Estimates, from a fitted model

ML-estimated index of refraction:
Be3P2 2.9
ZrBa2TeS6 2.6
MnTa2O4.9S2.1 2.5
Cs3AlPb2O7 1.9
triclinic GaH2PbBr3O2 (#2) 2.0
Cs3MgBr5 1.7
monoclinic TiV2O7 (#12) 2.2
CoH4Br3N 1.9
Li2SO3 1.6
Sr2ZrGe2O8 1.8
Na2Co2BiF9 1.5
Ga2SiO5 1.8
Li2CuH4Cl4O2 1.7
Rb3Fe2Br6Cl 1.7
Mg0.056Hf0.0543Ti0.0017Al0.888N 2.2
NH4PbF3 1.7